Machine-learning estimates, not calculations

crystal & method & remark & result \\
\hline
HfTe$_{5}$(021) (Cmcm)/Ta$_{3}$N$_{5}$(001) (Cmcm) interface & ML-estimated r2SCAN+rVV10 & this method failed a lab check: work of separation & work of separation (WoS) 0.56 J/m² \\
Ti$_{2}$GaC(0001) (P6$_{3}$/mmc)/Nb$_{4}$N$_{5}$(100) (I4/m) interface & ML-estimated r2SCAN+rVV10 & - & work of separation (WoS) 4.18 J/m² \\
RhSi(111) (P2$_{1}$3)/La$_{2}$O$_{3}$(0001) (P$\bar{3}$m1) interface & ML-estimated r2SCAN+rVV10 & this method failed a lab check: work of separation & work of separation (WoS) 1.73 J/m² \\
Ag(001) on C(110) (diamond structure) & ML-estimated r2SCAN+rVV10 & this method failed its lab check & interfacial cleavage energy 2.04 J/m² \\
WN(10$\bar{1}$0) (P$\bar{6}$m2)/Cu$_{2}$SnTe$_{3}$(010) (Imm2) interface & ML-estimated r2SCAN+rVV10 & - & work of separation (WoS) 0.69 J/m² \\
Cu$_{3}$Al(021) (Pmmn)/Ni$_{2}$B(110) (I4/mcm) interface & ML-estimated r2SCAN+rVV10 & - & work of separation (WoS) 3.75 J/m² \\
Ir(111) on TaN-ended Ta2N(−12−11) (ε-Fe2N structure) & ML-estimated r2SCAN+rVV10 & this method has passed no lab check, and failed one on pairs that react & interfacial cleavage energy 5.24 J/m² \\
Pm-3m LaAlO3(100) on I-42m Cu2CdSnS4(001) & ML-estimated r2SCAN+rVV10 & - & work of separation (WoS) 0.96 J/m² \\
film of Ba(110) on Nb$_{2}$O$_{5}$(111) & ML-estimated r2SCAN+rVV10 & this method failed a lab check: a work of adhesion's change between two substrates & interfacial cleavage energy 1.93 J/m² \\
AlInN$_{2}$(100) (Pmc2$_{1}$) [wurtzite (11-20)]/Lu$_{2}$Si$_{2}$O$_{7}$(110) (C2/m) interface & ML-estimated r2SCAN+rVV10 & - & work of separation (WoS) 1.59 J/m² \\
film of Ga(010) on MoB$_{2}$(01$\bar{1}$2) & ML-estimated r2SCAN+rVV10 & this method has passed no lab check, and failed one on pairs that react & interfacial cleavage energy 2.7 J/m² \\
Fm-3m Ir(111) on I4/mmm Na4OI2(001) & ML-estimated r2SCAN+rVV10 & this method failed a lab check: work of separation & work of separation (WoS) 0.64 J/m² \\